Estimates, from a fitted model

Table. ML-estimated lattice parameter [angstroms].
P-3m1 CeRu₃Sb₂: 5.30
Fm-3m Zr₆Mn₂₂.₈Tb₀.₂: 7.3
P2₁3 Cu₂O₁₂S₃Tl₂: 9.0
P3m1 Eu8O4Cl9N7: 6.07
I4cm Ba₅Cr₃F₁₉: 7.2
R-3m Li4Ca3AlO8: 4.81
P2₁3 NiScSe: 5.11
I4/mmm Tb2Sn2S2O5: 4.57
P4/nmm LaPrAs: 4.46
P6₃/mmc Fe₂Hf₀.₇₆Nb₀.₂₄: 5.47
P63/mmc Sc0.88Nb0.12Fe2: 5.61
R-3 Cs₀.₂₈Rb₁.₇₂SnCu₃F₁₂: 8.3
P4/mmm CeIrPd₄Si₂: 5.20
P63/mmc Sr6Er2Ti4O17: 5.49
F-43m ZrNiSb₀.₉₁Sn₀.₀₉: 7.0
P4/nmm PSeV: 4.38
I4/mmm Rb2MnBr4: 5.65
I4/mmm DyMn₁₀V₂: 8.1
P213 W0.8Co0.2Si: 5.51
Fd-3m AgNbO₆W: 6.30
Fm-3m Sr₀.₇Mg₀.₃F₂: 5.92
P63/mmc Nb2SB0.3C0.7: 3.61
P-31m Cu₃O: 4.40
I4/m Ag₄Al: 6.8